# Predictions of a model fitted to DFT (not first-principles results)

formula & space group & system & method & remark & (-/0) acceptor level above the valence band [eV] \\
\hline
tetragonal Be1 Hg1 P4 Si2 & I-4, tetragonal & Si-site vacancy & ML-r²SCAN with HSE06 band edges & further charges may be stable & 1.56 \\
ScNiSb & F-43m & Ge on Sb's site & ML-HSE & further charges may be stable & 0.01 \\
tetragonal Ba2 Ge2 O7 Zn1 & P-42_1m, tetragonal & Sb incorporated on the Ge sublattice & ML-r²SCAN with HSE06 band edges & further charges may be stable & 3.57 \\
orthorhombic As4 B8 Be3 Sb6 & I2_12_12_1, orthorhombic & O incorporated on the As sublattice & ML-HSE & further charges may be stable & 0.51 \\
rhombohedral ordered In0.5Al0.5Sb & R3m, rhombohedral & Mg incorporated on the Al sublattice & ML-HSE & further charges may be stable & 0.03 \\
Cu2ZnSnSe3S & P1 & Sn on Se's site & ML-DD-RSH-CAM & further charges may be stable & 1.21 \\
tetragonal indium monoselenide & P4_2/m, tetragonal & Se-site vacancy & ML-HSE & further charges may be stable & 1.57 \\
monoclinic ordered SiSe0.5S1.5 & Cm, monoclinic & Se-site vacancy & ML-HSE & further charges may be stable & 3.35 \\
monoclinic ordered Bi3In0.125Ga0.875O6 & Cm, monoclinic & Ga-site vacancy & ML-HSE & further charges may be stable & 1.09 \\
Nd2CuO4 & I4/mmm & Nd vacancy & ML-r²SCAN & further charges may be stable; 4f levels left out & 0.51 \\
trigonal C1 F2 Ga2 & P-3m1, trigonal & O incorporated on the F sublattice & ML-r²SCAN+rVV10 with HSE06 band edges & further charges may be stable & 0.95 \\
tetragonal Al1 B1 Cu2 Se4 & I-4, tetragonal & Zr incorporated on the Al sublattice & ML-r²SCAN with HSE06 band edges & further charges may be stable & 2.02 \\